Machine-learning estimates, not calculations

Calculations on diffusing Ta interstitials carrying total charge +4 in ZrO2 (P21/c) (monoclinic) with estimated r2SCAN yield a rate-limiting migration barrier of 2.36 eV.
Calculations on W_Zn with a neighbouring V_Zn with charge -1 in zinc-blende ZnSe with ML-predicted HSE06 yield a hopping barrier for long-range diffusion of 1.83 eV.
With ML-estimated HSE06, we obtain for Ta hopping via vacancies in SiC (P63mc) (4H, on C's site, paired with a vacancy of C, charge -2) a migration energy of 4.04 eV.
Calculations on interstitial Mg diffusion in ZnTe (F-43m) (zinc-blende, charge +2) with ML-r2SCAN yield a hopping barrier for long-range diffusion of 0.76 eV.
Calculations on Pt on interstitial sites in charge state +2 in Si2N2O (orthorhombic) with ML-predicted r2SCAN yield a migration enthalpy of 0.87 eV.